{"compound": "LiHgInS3 (lithium mercury indium sulfide)", "space_group": "#9", "system": "(13-3) slab", "method": "ML-r2SCAN+rVV10", "E_surf [J/m²]": 0.55}
{"compound": "KInSe2 (potassium indium selenide)", "space_group": "#43", "method": "ML-r2SCAN and r2SCAN+rVV10", "ion-clamped dielectric constant": 4.81}
{"compound": "NaNbO3/BiGaO3 heterojunction, (001) orientation, at the in-plane lattice constant of LaGaO3", "method": "an ML model of a dielectric-dependent hybrid+SOC", "remark": "this method failed a lab check", "band offset CBM(BiGaO3) − CBM(NaNbO3) [eV]": 0.77}
{"compound": "PbBi2CdO6 (lead bismuth cadmium oxide)", "space_group": "#146", "system": "(02-21) slab, from the bulk band edges", "method": "ML-HSE06", "VBM depth below vacuum [eV]": 6.46}
{"compound": "Sc4ZrPd intermetallic", "space_group": "#123", "system": "(101) slab", "method": "ML-RPBE", "H adsorption energy (RPBE) [eV]": -0.95}
{"compound": "HgI2 (mercuric iodide)", "space_group": "#164", "method": "ML-r2SCAN+rVV10", "remark": "without LO-TO splitting", "highest phonon wavenumber at q = 0 (without LO–TO splitting) [cm-1]": 130}
{"compound": "Ge5Po2S3Si5", "space_group": "#2", "method": "ML-r2SCAN+rVV10", "ΔEf [eV atom⁻¹]": -0.14}
{"compound": "KNb4O4F2", "space_group": "P4/mmm", "method": "ML-r2SCAN", "predicted energy gap [eV]": 0.00}
{"compound": "Ba2CuMn2F14 (barium copper manganese fluoride)", "space_group": "#15", "method": "ML-r2SCAN+U+rVV10", "ΔEf [eV atom⁻¹]": -3.04}
{"compound": "PdBi2 on β-Ga2O3(100)", "method": "ML-r2SCAN with HSE06 band edges", "remark": "this method failed a lab check", "n-type barrier height [eV]": 0.42}
{"compound": "ScIn3S6 (scandium indium sulfide)", "space_group": "#11", "method": "ML-r2SCAN", "ΔEf [eV atom⁻¹]": -1.07}
{"compound": "NiCO3 (nickel carbonate)", "space_group": "#62", "system": "point defect Ni_i, in the growth that favours it most", "method": "ML-r2SCAN with HSE06 band edges", "remark": "further charges may be stable", "defect formation energy E^f for a mid-gap Fermi level [eV]": 3.53}
{"compound": "largely disordered AuW/a-Al2O3", "method": "ML-r2SCAN", "remark": "a learned potential made the glass; this method failed a lab check", "effective work function (EWF) [eV]": 4.60}
{"compound": "tetragonal AgIn5Se8(001) on top of CaFe2O4-type SrY2O4(001)", "method": "ML-r2SCAN+rVV10 with HSE06 band edges", "band offset VBM(AgIn5Se8) − VBM(SrY2O4) [eV]": 0.82}
{"compound": "Cu4F7NbO3", "space_group": "#74", "method": "ML-r2SCAN+U", "effective mass of holes [m₀]": 5.4}
{"compound": "AlCoMo4Si4Ti2", "space_group": "#123", "method": "ML-r2SCAN", "ΔEf [eV atom⁻¹]": -0.51}